# Approximate values from a learned model for known or invented materials

compound	method	remark	hole barrier from the first layer into the second [eV]
Ge/Hg₀.₂₅Zn₀.₇₅S₀.₅Se₀.₅ heterostructure, coherently strained to (110)-oriented Ge	ML-HSE06 with spin–orbit coupling	this method failed a lab check	1.4
AlₓGa₁₋ₓSb (x = 0.9375)/In₀.₃₁₂₅Al₀.₆₈₇₅As₀.₁₂₅P₀.₈₇₅ heterostructure, coherently strained to (110)-oriented GaAs₀.₄₃₇₅Sb₀.₅₆₂₅	ML-HSE06 with spin–orbit coupling	this method failed a lab check	1.0
In0.1875Ga0.8125As0.0625Sb0.9375/InAs0.9375Sb0.0625 on GaSb(001)	ML-HSE06 with spin–orbit coupling	this method failed a lab check	0.5
InₓGa₁₋ₓAs (x = 0.875)/Cd₀.₅₆₂₅Mg₀.₄₃₇₅S₀.₉₃₇₅Te₀.₀₆₂₅ heterostructure, coherently strained to (001)-oriented GaSb	ML-HSE06 with spin–orbit coupling	this method failed a lab check	1.1
InₓGa₁₋ₓP (x = 0.5)/In₀.₁₈₇₅Ga₀.₈₁₂₅As₀.₈₁₂₅P₀.₁₈₇₅ heterostructure, coherently strained to (001)-oriented InP	ML-HSE06 with spin–orbit coupling	this method failed a lab check	-0.3
GaP₁₋ₓSbₓ (x = 0.625)/GaAs heterostructure, coherently strained to (110)-oriented Ge	ML-HSE06 with spin–orbit coupling	this method failed a lab check	0.7
In0.0625Al0.6875Ga0.25Sb/In0.4375Al0.5625As0.8125Sb0.1875 on AlP0.3125Sb0.6875(001)	ML-HSE06 with spin–orbit coupling	this method failed a lab check	0.6
InₓAl₁₋ₓAs (x = 0.6875)/In₀.₆₂₅Al₀.₃₇₅As₀.₆₂₅Sb₀.₃₇₅ heterostructure, coherently strained to (001)-oriented GaSb	ML-HSE06 with spin–orbit coupling	this method failed a lab check	-0.2
InₓAl₁₋ₓAs (x = 0.6875)/Al₀.₅Ga₀.₅As₀.₄₃₇₅Sb₀.₅₆₂₅ heterostructure, coherently strained to (001)-oriented In₀.₂₅Al₀.₇₅As₀.₂₅Sb₀.₇₅	ML-HSE06 with spin–orbit coupling	this method failed a lab check	-0.3
InₓGa₁₋ₓAs (x = 0.125)/In₀.₃₁₂₅Al₀.₅₆₂₅Ga₀.₁₂₅As₀.₃₁₂₅P₀.₆₈₇₅ heterostructure, coherently strained to (001)-oriented GaP	ML-HSE06 with spin–orbit coupling	this method failed a lab check	0.7
AlSb/CdS₁₋ₓTeₓ (x = 0.375) heterostructure, coherently strained to (001)-oriented GaAs₀.₃₅₇Sb₀.₆₄₃	ML-HSE06 with spin–orbit coupling	this method failed a lab check	0.9
In₀.₉₃₇₅Al₀.₀₆₂₅As₀.₉₃₇₅Sb₀.₀₆₂₅/InAs₁₋ₓPₓ (x = 0.5625) heterostructure, coherently strained to (001)-oriented GaSb	ML-HSE06 with spin–orbit coupling	this method failed a lab check	0.2
HgₓCd₁₋ₓS (x = 0.0625)/InₓGa₁₋ₓP (x = 0.6875) heterostructure, coherently strained to (001)-oriented InP	ML-HSE06 with spin–orbit coupling	this method failed a lab check	-0.9
GaN/MgₓZn₁₋ₓO (x = 0.0625) heterostructure, coherently strained to (10−10)-oriented GaN	ML-HSE06 with spin–orbit coupling	this method failed a lab check	0.0
GaAs/Al₀.₉₃₇₅Ga₀.₀₆₂₅As₀.₃₇₅P₀.₆₂₅ heterostructure, coherently strained to (001)-oriented AlAs	ML-HSE06 with spin–orbit coupling	this method failed a lab check	0.7
MgₓZn₁₋ₓO (x = 0.25)/InₓGa₁₋ₓN (x = 0.0625) heterostructure, coherently strained to (0001)-oriented GaN	ML-HSE06 with spin–orbit coupling	this method failed a lab check	-0.2